Learned estimates of DFT results (not calculations).

- monoclinic Cs2UTe2Cl4 (space group #8): ML-HSE06 high-frequency dielectric constant 4.04
- Hf2Ga3 on Si(111), with segregated Ga: ML-r2SCAN interface energy per unit area 0.77 J/m²
- MgS/AlPSb (50% Sb) heterojunction grown on In0.1875Ga0.8125As(001): ML-HSE06 + SOC (remark: this method failed a lab check) Ec(second layer) - Ec(first layer) -0.32 eV
- hexagonal Re6IrPt (space group #187): ML-HSE06 predicted Eg 0.00 eV
- monoclinic CaMo3O10 (space group #14), neutral vacancy on the Ca sublattice (VCa), in the calcium-rich limit: ML-r2SCAN defect formation energy 10.95 eV
- monoclinic Rb5La3Y2Te10O40 (space group #15), T = 300 K: ML-r2SCAN isotopically pure κph 1.92 W/(m·K)
- tetragonal Fe2Hf3WO3 (space group #129): ML-r2SCAN compression modulus 216 GPa
- amorphous Ta58Zr37Ti5 oxide: ML-r²SCAN+rVV10 (remark: a learned potential made the glass) energy of formation from the elements -3.26 eV/atom